Surrogate-model predictions

| Crystal | Symmetry | System | Theory | Remark | Result |
|---|---|---|---|---|---|
| zinc-blende GaAs | - | nearest-neighbour pair of interstitial Cr and S at a site normally held by As | surrogate HSE06 | - | energy released by the reaction S_As(+1) + Cr_i(+1) → S_As–Cr_i(+2) -0.27 eV |
| C | Fd-3m | C-site Al with an adjacent C vacancy [+1], diamond-cubic | surrogate r2SCAN | - | rate-limiting migration barrier 8.78 eV |
| monoclinic ZrO2 | - | complex of Hf on the Zr site and a Li atom at an interstitial site | ML-predicted HSE06 | shallow levels aren't counted | ε(+1/-1) − E_V 5.06 eV |
| ZrSiO4 | I41/amd | Lu on Si's site next to N on O's site | ML-predicted HSE06 | - | complex binding energy with E_F at mid-gap -0.63 eV |
| HfZrO4 | Pc | mobile interstitial Cr carrying total charge +1, ordered ferroelectric | ML-r2SCAN | - | hopping barrier for long-range diffusion 2.16 eV |
| zinc-blende InP | - | N at a P site beside Ga on the P site | ML-estimated HSE06 | shallow levels aren't counted | charge transition level (+1/0) below the conduction band minimum 0.81 eV |
| wurtzite AlN | - | As atom occupying an Al site paired with a Ti_Al substitution | ML-estimated HSE06 | - | binding energy associated with As_Al(0) + Ti_Al(0) → As_Al–Ti_Al(0) 0.57 eV |
| silicon | - | Au in place of one Si atom beside an Ag_Si substitution | ML-HSE06 | - | binding energy associated with Ag_Si(-1) + Au_Si(-1) → Ag_Si–Au_Si(-2) 1.45 eV |
| hafnon (HfSiO4) | - | As on O's site next to Sc on Si's site | surrogate HSE06 | - | energy released by the reaction As_O(+5) + Sc_Si(0) → As_O–Sc_Si(+5) 3.22 eV |
| monoclinic Ga2O3 | - | Mo_Ga-Sr_Ga pair | estimated HSE06 | - | binding energy for Mo_Ga(+3) + Sr_Ga(-1) → Mo_Ga–Sr_Ga(+2) 1.25 eV |
| beta-Si3N4 | P63/m | Ca in place of one Si atom next to interstitial O | surrogate HSE06 | shallow levels aren't counted | distance of the +1/0 level below the conduction band 5.31 eV |
| monoclinic HfO2 | P21/c | nearest-neighbor pair of substitutional Nb on the Hf sublattice and Mn substituting for Hf | ML-estimated HSE06 | shallow levels aren't counted | -3/-4 level relative to the VBM 5.39 eV |
| α-quartz SiO2 | P3221 | one Nb atom in place of a host Si atom as a nearest neighbour of the B-on-Si substitution | ML-estimated HSE06 | - | fixed-charge binding energy (q = -1) 0.47 eV |
| α-Al2O3 | R-3c | substitutional Be on the Al site in the first coordination shell of an interstitial Li atom | estimated HSE06 | - | stabilization energy of the pair in Be_Al(-1) + Li_i(+1) → Be_Al–Li_i(0) 1.03 eV |
| In2O3 | Ia-3 | Pt interstitial with charge 0, bixbyite | ML-HSE06 | - | migration barrier 1.44 eV |
| Cu2O | - | +4 state of Ge(i), cuprite | surrogate HSE06 | - | kinetic barrier to long-range diffusion 1.13 eV |
| 4H-SiC | - | S substituting for C next to a Sb_C substitution | ML-estimated HSE06 | - | stabilization energy of the pair in S_C(+1) + Sb_C(+1) → S_C–Sb_C(+2) -0.45 eV |
| zinc-blende SiGe | - | nearest-neighbour pair of Na at an interstitial site and one O atom in place of a host Ge atom, an ordered alloy | estimated HSE06 | - | binding energy for E_F pinned at the conduction band's bottom 1.57 eV |
| zinc-blende BN | - | C on B's site next to Mg on B's site | surrogate HSE06 | shallow levels aren't counted | transition level above valence band (+1/0) 0.14 eV |
| hexagonal La2O3 | - | S on O's site next to Se on O's site | ML-predicted HSE06 | shallow levels aren't counted | +2/0 charge-state transition energy above the VBM 2.36 eV |
| 2H-WSe2 | - | nearest-neighbor pair of Nb on the W site and In at a W site | ML-predicted HSE06 | shallow levels aren't counted | energy of the 0/-1 transition above the valence band top 0.21 eV |
| zinc-blende AlAs | - | Cl_As substitutional defect and Mg on the Al sublattice side by side | surrogate HSE06 | shallow levels aren't counted | thermodynamic charge transition level (+1/0) from the valence band 1.71 eV |
| rock-salt MgO | - | P_Mg substitutional defect next to a single Co interstitial | surrogate HSE06 | - | E_B (neutral) 2.56 eV |
| ZnS | F-43m | migration of interstitial Zr, zinc-blende, charge +2 | ML-predicted r2SCAN | - | migration barrier 1.33 eV |